Estimates from a network trained on simulations.

With ML-r2SCAN, we obtain for a (0 1 1) slab of MnAs (Pnma, no. 62) a surface energy of 0.85 J/m².